ML-r²SCAN predicts that Cs$_{2}$O$_{5}$Rb$_{2}$Te (P2$_{1}$2$_{1}$2$_{1}$) has an effective mass (holes) of 23.1 m_e. ML-r²SCAN gives Nb$_{2}$O$_{5}$ (P$\bar{1}$) an effective mass (holes) of 4.1 m_e. ML-r2SCAN+rVV10 predicts that Br$_{4}$CsTl$_{3}$ (Pm$\bar{3}$m) has an effective mass (holes) of 0.36 m_e. ML-r2SCAN+rVV10 predicts that CaCl$_{8}$Sn$_{3}$ (P3m1) has an effective mass (holes) of 2.32 m_e. ML-r2SCAN+rVV10 gives C$_{8}$H$_{11}$PrO$_{4}$ (Pm) an effective mass (holes) of 4.3 m_e. ML-r2SCAN+rVV10 gives AsCs$_{2}$Mg$_{2}$P (P4mm) an effective mass (holes) of 0.85 m_e. ML-r²SCAN gives AuF$_{11}$Mg$_{2}$Ra$_{2}$ (P$\bar{1}$) an effective mass (holes) of 13.4 m_e. ML-r²SCAN gives CuO$_{9}$P$_{2}$PbZn (P$\bar{1}$) an effective mass (holes) of 8.5 m_e. ML-r2SCAN+rVV10 predicts that GeH$_{22}$Mn$_{22}$N$_{4}$O$_{6}$ (P$\bar{1}$) has an effective mass (holes) of 7.0 m_e. ML-r2SCAN+rVV10 predicts that CCl$_{6}$CsLa$_{3}$ (C2/m) has an effective mass (holes) of 3.18 m_e. ML-r²SCAN predicts that K16LiP4Rh3S12 (P-1) has an effective mass (holes) of 17.1 m_e. ML-r2SCAN+rVV10 predicts that BrHSTl$_{2}$ (P2$_{1}$/m) has an effective mass (holes) of 0.59 m_e. ML-r²SCAN gives InK$_{5}$Mo$_{4}$O$_{16}$ (C2/c) an effective mass (holes) of 20.3 m_e. ML-r2SCAN+rVV10 gives H$_{6}$Hf$_{2}$N$_{4}$O (P2$_{1}$/c) an effective mass (holes) of 1.65 m_e. ML-r²SCAN predicts that B$_{2}$Ca$_{2}$CoO$_{6}$ (P2$_{1}$/c) has an effective mass (holes) of 11.9 m_e. ML-r2SCAN+U predicts that Sb2MoO6 (P2/c) has an effective mass (holes) of 2.18 m_e. ML-r²SCAN gives Ga$_{31}$O$_{48}$Tl (P1) an effective mass (holes) of 6.8 m_e. ML-r2SCAN+U+rVV10 gives Cl$_{6}$MnRbV (C2) an effective mass (holes) of 8.3 m_e. ML-r²SCAN predicts that BiO$_{6}$SbSr$_{2}$ (R3) has an effective mass (holes) of 1.42 m_e. ML-r2SCAN+rVV10 predicts that Al$_{2}$NaRbTe$_{4}$ (I4/mcm) has an effective mass (holes) of 0.88 m_e. ML-r²SCAN predicts that Bi$_{2}$Cl$_{2}$MgMnS$_{4}$ (P$\bar{1}$) has an effective mass (holes) of 2.60 m_e. ML-r2SCAN+U predicts that RbZnVF6 (P1) has an effective mass (holes) of 31.0 m_e. ML-r²SCAN predicts that Ba$_{5}$N$_{6}$Ti$_{2}$ (P$\bar{1}$) has an effective mass (holes) of 4.2 m_e. ML-r2SCAN+rVV10 gives Cu2Mg9S10 (P-3m1) an effective mass (holes) of 1.77 m_e.